Calculated results with some random noise added

Calculations on B on Si's site next to Cl on C's site in 4H-SiC (P63mc) with approximate HSE06 hybrid DFT yield an E_bind (B_{Si}′ + Cl_{C}^•• ⇌ (B_{Si}-Cl_{C})^•, energy released on pairing) of 2.24 eV.
Calculations on beryllium interstitial migration in cuprite dicopper oxide (2+ charge state) with approximate HSE06 hybrid DFT (remark: In r2SCAN a form with the displaced host atom further from the guest, or the host further rearranged, lies up to 0.1 eV below the lowest compact form; The lowest form's or the saddle's largest moves, in the smaller cell and then in HSE06, add up to over 0.8 Å, so HSE06's value is less sure) yield a migration barrier for 3D diffusion of 0.84 eV.
With approximate HSE06 hybrid DFT, we obtain for Si on Zr's site next to Y on Zr's site in monoclinic ZrO2 (P21/c) a (0/1-) thermodynamic transition level above the valence band edge of 1.25 eV.
With approximate HSE06 hybrid DFT, we obtain for Ge on Ga's site next to interstitial H in beta-Ga2O3 (C2/m) an E_bind (Ge_{Ga}^• + H_{i}^• ⇌ (Ge_{Ga}-H_{i})^••, energy released on pairing) of -0.06 eV.
Calculations on Si on Ga's site next to a vacancy of Ga in InGaZnO4 (P2/m) (an ordered alloy) with approximate HSE06 hybrid DFT (remark: the host may rearrange around Si_Ga–v_Ga(+1); Si_Ga–v_Ga can rearrange into a lower defect; the host may rearrange around v_Ga(0); v_Ga can rearrange into a lower defect) yield an E_bind (Si_{Ga}^• + v_{Ga}^× ⇌ (Si_{Ga}-v_{Ga})^•, energy released on pairing) of 0.85 eV.
With approximate HSE06 hybrid DFT, we obtain for sulfur replacing nitrogen neighboring carbon replacing boron in boron nitride (No. 216) (remark: C_B–S_N(0) can rearrange into a lower defect; C_B–S_N can rearrange into a lower defect) an E_bind (neutral defects, energy released on pairing) of 2.37 eV.
With approximate HSE06 hybrid DFT, we obtain for an interstitial hydrogen atom neighboring phosphorus replacing silicon in zircon-type hafnium(IV) silicate (remark: some electrons of P_Si–H_i(-4) may be the host's own; the host may rearrange around P_Si–H_i(-6); some electrons of P_Si–H_i(-6) may be the host's own; P_Si–H_i(-6) may not be converged) a (4-/6-) thermodynamic transition level above the valence band edge of 6.95 eV.
With approximate HSE06 hybrid DFT, we obtain for Mn on Ga's site next to P on N's site in wurtzite GaN (P63mc) an E_bind (Mn_{Ga}^× + P_{N}^× ⇌ (Mn_{Ga}-P_{N})^×, energy released on pairing) of 0.56 eV.
Calculations on hafnium replacing aluminum neighboring hafnium replacing aluminum in rhombohedral lanthanum aluminum oxide with approximate HSE06 hybrid DFT (remark: the host may rearrange around Hf_Al–Hf_Al(0); the host may rearrange around Hf_Al–Hf_Al(-1); at or just beyond a band edge in HSE06) yield a (0/1-) thermodynamic transition level below the conduction band edge of -0.46 eV.
Calculations on a substitutional sulfur atom neighboring a substitutional arsenic atom in diamond cubic elemental silicon with approximate HSE06 hybrid DFT yield an E_bind (As_{Si}^• + S_{Si}^× + e⁻ ⇌ (As_{Si}-S_{Si})^×, energy released on pairing) of 1.28 eV.
Calculations on tantalum replacing hafnium neighboring aluminum replacing zirconium in ordered Hf0.5Zr0.5O2 (No. 7) (an ordered alloy) with approximate HSE06 hybrid DFT (remark: some electrons of Al_Zr–Ta_Hf(-3) may be the host's own) yield an E_bind (Al_{Zr}′ + Ta_{Hf}′′ ⇌ (Al_{Zr}-Ta_{Hf})′′′, energy released on pairing) of -0.34 eV.
Calculations on a missing oxygen atom neighboring nitrogen replacing oxygen in o-hafnium dioxide (No. 29) with approximate HSE06 hybrid DFT (remark: a level of N_O–v_O may be missing) yield an E_bind (N_{O}^• + v_{O}^•• ⇌ (N_{O}-v_{O})^•••, energy released on pairing) of 1.15 eV.